# Output of a DFT surrogate for known or invented materials

ML-r2SCAN+rVV10 run on ordered AgInSe₀.₅S₁.₅ (C2, monoclinic), at 300 K finished: isochoric volumetric heat capacity = 1.5 MJ/(m³ K)
ML-r2SCAN+U run on MgNi3O7 (R-3) finished: predicted V(∂Eg^dir/∂V) = -0.3 eV
ML-r²SCAN run on Zr₁₅In₃Fe₂SnAu (I4/mmm, tetragonal) finished: elastic stiffness constant C66 = 54 GPa
ML-r2SCAN+rVV10 run on In₂MnGaSe₄ (I-4, tetragonal) finished: average sound speed v_avg = 1.7 km/s